Surrogate-model predictions for possibly hypothetical materials (not calculations).

| Crystal | Symmetry | Functional | Remark | Result |
|---|---|---|---|---|
| Ca2Zn4GaSi3 | P4mm | ML-DFT (r2SCAN) | - | compression modulus 74 GPa |
| Ta2Ga3Cu2AuSe8 | Cmmm | ML-DD-r²SCANH with spin-orbit coupling | - | estimated E_g 1.1 eV |
| Si0.0625Ge0.9375/In0.1875Al0.8125As0.875P0.125 heterostructure, strained to InP (001) | - | ML-HSE06 with spin–orbit coupling | this method failed a lab check | barrier height for holes going from Si0.0625Ge0.9375 to In0.1875Al0.8125As0.875P0.125 1.0 eV |
| F-43m BAs(110) on P-3m1 BaMg2Bi2(0001) | - | ML-r²SCAN+rVV10 with HSE06 band edges | - | barrier height for holes going from BAs to BaMg2Bi2 -0.8 eV |